ML-r²SCAN+rVV10 predicts that single-layer PbI₂/In(001) has an unrelaxed work of adhesion of 0.2 J m-2.
ML-r²SCAN+rVV10 predicts that single-layer WSe₂/CuZn(110) has an unrelaxed work of adhesion of 0.6 J m-2.
ML-r²SCAN+rVV10 gives single-layer PtS₂/Cu₃Au(111) an unrelaxed work of adhesion of 1.1 J m-2.
ML-r²SCAN+rVV10 predicts that monolayer SnSe2 on Sb(01-12) has an unrelaxed work of adhesion of 0.4 J m-2.
ML-r²SCAN+rVV10 predicts that monolayer PdS2 on Os(10-10) has an unrelaxed work of adhesion of 4.2 J m-2.
ML-r²SCAN+rVV10 predicts that single-layer Sb₂Te₃/CuZn(110) has an unrelaxed work of adhesion of 0.8 J m-2.
ML-r²SCAN+rVV10 predicts that single-layer GaS/Pb(100) has an unrelaxed work of adhesion of 0.3 J m-2.
ML-r²SCAN+rVV10 predicts that single-layer GaTe/Os(0001) has an unrelaxed work of adhesion of 1.2 J m-2.